These calculated values have been blurred a little, so none is exact

crystal  symmetry  system  functional  remark  result
4H-SiC  -  substitutional F on the C sublattice beside B replacing a Si atom  approximate HSE06  -  binding energy at E_F = the conduction band's bottom 1.11 eV
rock-salt TaC  -  B on interstitial sites  approximate r2SCAN  -  migration barrier (in all three dimensions) 1.32 eV
wurtzite GaN  P63mc  Sn_Ga-V_N complex  approximate HSE06  -  depth of the +1/0 level below the CBM 1.21 eV
beta-Ga2O3  C2/m  complex of substitutional Be on the Ga sublattice and Li on the Ga site  approximate HSE06  the host may rearrange around Be_Ga–Li_Ga(+1)  charge-conserving binding energy for Be_Ga(0) + Li_Ga(+1) → Be_Ga–Li_Ga(+1) 0.82 eV
In0.5Ga0.5As, with In and Ga in alternate (001) planes (the real alloy is mostly random)  -  interstitial La atom carrying total charge +3  approximate r2SCAN  -  migration energy (within the (0 0 1) plane) 0.86 eV
silicon  -  O interstitial in the first coordination shell of the H_i defect  approximate HSE06  -  transition level for +1/-1 relative to the VBM 0.85 eV
Hf0.5Zr0.5O2 in hafnia's polar orthorhombic form, with Hf and Zr in alternate (001) planes  -  nearest-neighbor pair of a C_O substitution and an Al_Hf substitution  approximate HSE06  -  thermodynamic 0/-3 level above the valence band 3.62 eV
InGaZnO4  P2/m  nearest-neighbour pair of Mg on the Zn sublattice and F substituting for O, an ordered alloy  approximate HSE06  -  binding energy with pair and constituents neutral 0.05 eV
diamond (C)  -  extra, interstitial H atom beside Ge in place of one C atom  approximate HSE06  -  stabilization energy of the pair in Ge_C(0) + H_i(+1) → Ge_C–H_i(+1) 0.38 eV
θ-Al2O3  -  Si_Al-V_Al pair  approximate HSE06  the host may rearrange around Si_Al–v_Al(-1)  energy gain upon Si_Al(+1) + v_Al(-2) → Si_Al–v_Al(-1) 1.02 eV
zinc-blende ZnTe  -  interstitial Ar in charge state 0  approximate r2SCAN  -  migration energy (in all three dimensions) 1.26 eV
hafnon, HfSiO4  -  Al interstitial with charge +1  approximate HSE06  -  kinetic barrier to long-range diffusion (in all three dimensions) 2.1 eV